Estimated by a model fitted to DFT

We ran ML-HSE on a nearest-neighbor Nb_Al–Be_i pair in α-Al2O3 in R-3c (remark: shallow levels aren't counted) and found that its transition level above valence band (-1/-2) is 7.66 eV.

We ran surrogate HSE on a nearest-neighbor Li_Ga–Sc_Ga pair in β-Ga2O3 in C2/m (remark: shallow levels aren't counted) and found that its transition level above valence band (0/-1) is 1.37 eV.

We ran ML-predicted HSE on Nb on C's site next to Pt on Si's site in 4H-SiC in P63mc (remark: shallow levels aren't counted) and found that its transition level above valence band (+3/+2) is 0.11 eV.

When a nearest-neighbor Mo_Hf–Fe_i pair in monoclinic HfO2 is calculated with ML-HSE (remark: shallow levels aren't counted), the transition level above valence band (-3/-4) is 5.6 eV.

When a nearest-neighbor Li_i–O_i pair in α-quartz O2Si in P3_221 is calculated with surrogate HSE (remark: shallow levels aren't counted), the transition level above valence band (0/-1) is 3.18 eV.

When a nearest-neighbor Ge_Hf–La_Zr pair in HfO4Zr in Pc (an ordered alloy) is calculated with ML-predicted HSE (remark: shallow levels aren't counted), the transition level above valence band (0/-1) is 0.98 eV.

We ran estimated HSE on Si on W's site next to Zr on W's site in 2H-WS2 in P63/mmc (remark: shallow levels aren't counted) and found that its transition level above valence band (0/-1) is 0.07 eV.

When Hf on W's site next to interstitial Cu in 2H-WSe2 in P63/mmc is calculated with ML-HSE (remark: shallow levels aren't counted), the transition level above valence band (0/-1) is 0.21 eV.

We ran ML-estimated HSE on Sb on Zr's site next to interstitial Na in monoclinic ZrO2 in P21/c (remark: shallow levels aren't counted) and found that its transition level above valence band (+2/0) is 3.34 eV.

When Cl on O's site next to Hf on Y's site in cubic Y2O3 in Ia-3 is calculated with surrogate HSE (remark: shallow levels aren't counted), the transition level above valence band (-1/-2) is 5.65 eV.

We ran estimated HSE on a nearest-neighbor Zn_Ga–C_i pair in α-GaN (remark: shallow levels aren't counted) and found that its transition level above valence band (0/-1) is 2.53 eV.

When a nearest-neighbor Hf_Ga–P_O pair in GaInO4Zn in P2/m (an ordered alloy) is calculated with ML-predicted HSE (remark: shallow levels aren't counted), the transition level above valence band (+2/0) is 1.7 eV.

We ran surrogate HSE on a nearest-neighbor K_Mo–Si_Mo pair in 2H-MoS2 in P6_3/mmc (remark: shallow levels aren't counted) and found that its transition level above valence band (-1/-2) is 0.8 eV.

When B on Mg's site next to interstitial vanadium (V, which isn't a vacancy) in MgO in Fm-3m is calculated with surrogate HSE (remark: shallow levels aren't counted), the transition level above valence band (+3/+2) is 2.9 eV.

When Si on Al's site next to Sn on Al's site in zinc-blende AlAs in F-43m is calculated with ML-predicted HSE (remark: shallow levels aren't counted), the transition level above valence band (+2/+1) is 2 eV.

When a nearest-neighbor Bi_Ge–Te_Ge pair in diamond-cubic Ge in Fd-3m is calculated with estimated HSE (remark: shallow levels aren't counted), the transition level above valence band (+3/+1) is 0.24 eV.